Estimated by a model fitted to DFT

formula & method & remark & result \\
\hline
Cmcm Pd3S(001) on P63/mmc MoS2(0001) & ML-r2SCAN+rVV10 & this method failed a lab check: work of separation & separation work 1.1 J/m^2 \\
tetragonal PdHg (110)/orthorhombic WTe2 (001) interface & ML-r2SCAN+rVV10 & - & separation work 0.7 J/m^2 \\
Co(0001) on NaTaO3(010) (orthorhombic perovskite structure) & ML-r2SCAN+rVV10 & this method failed a lab check: a work of adhesion's change between two substrates & ideal work of separation (W_sep) 0.6 J/m^2 \\
R-3m RbLuO2(0001) on R-3m NaYS2(0001) & ML-r2SCAN+rVV10 & - & separation work 1.1 J/m^2 \\